Surrogate-model predictions

Within estimated r²SCAN+rVV10, cubic HoTe (100) deposited on cubic Rh (111) is found to have a work of separation per unit area of 2.85 J m-2. Within estimated r²SCAN+rVV10, trigonal BaMg<sub>2</sub>P<sub>2</sub> (10-11) deposited on cubic KCl (100) is found to have a work of separation per unit area of 0.48 J m-2. orthorhombic HfSi<sub>2</sub> (010) deposited on tetragonal ZnGa<sub>2</sub>S<sub>4</sub> (100) was studied in estimated r²SCAN+rVV10 (remark: this method failed a lab check: work of separation), where its work of separation per unit area equals 1.67 J m-2. Within estimated r²SCAN+rVV10, cubic FeCo (110) deposited on orthorhombic PdS<sub>2</sub> (001) (remark: this method failed a lab check: work of separation) is found to have a work of separation per unit area of 1.81 J m-2. tetragonal Nb<sub>21</sub>S<sub>8</sub> (100) deposited on cubic OsSi (100) was studied in estimated r²SCAN+rVV10 (remark: this method failed a lab check: work of separation), where its work of separation per unit area equals 4.03 J m-2. Within estimated r²SCAN+rVV10, tetragonal MoO<sub>2</sub> (101) deposited on cubic ScPd<sub>3</sub> (111) is found to have a work of separation per unit area of 2.65 J m-2. Within estimated r²SCAN+rVV10, cubic YNiSb (110) deposited on orthorhombic GeSe (001) is found to have a work of separation per unit area of 1.42 J m-2. orthorhombic Y<sub>3</sub>Ge<sub>5</sub> (001) deposited on hexagonal TaS<sub>2</sub> (0001) was studied in estimated r²SCAN+rVV10, where its work of separation per unit area equals 0.85 J m-2. Fm-3m LaS(100) on Fm-3m CaSe(100) was studied in estimated r²SCAN+rVV10 (remark: this method failed a lab check: work of separation), where its work of separation per unit area equals 1.31 J m-2. tetragonal NbRu (110) deposited on hexagonal MoS<sub>2</sub> (0001) was studied in estimated r²SCAN+rVV10 (remark: this method failed a lab check: work of separation), where its work of separation per unit area equals 1.77 J m-2. P-4m2 Ga2AsP(100) [zincblende (110)] on Fm-3m Mg2Si(110) was studied in estimated r²SCAN+rVV10, where its work of separation per unit area equals 1.18 J m-2. Within estimated r²SCAN+rVV10, cubic MgAg (100) deposited on tetragonal CaZnF<sub>4</sub> (101) (remark: this method failed a lab check: work of separation) is found to have a work of separation per unit area of 1.73 J m-2.